Properties predicted by machine learning for real and hypothetical materials (not simulated directly).

[ML-r²SCAN] Ca₂Mn₂OSe₂F₂ in I4/mmm: maximum local moment m_max = 4 Bohr magnetons
[ML-r²SCAN] Ti₇Cu₁₅Mo₃Pd₆ in Cmmm: imaginary dielectric function ε2(633 nm) = 27
[ML-r²SCAN] Zr₃Sc₅Al₆Sn₄ in Pmm2: T_vis of a 10 nm film = 24 %
[ML-r²SCAN] Zr₆Ta₅Ga₂Ir₅ in I4/mmm: interband ε2 at 3 eV = 17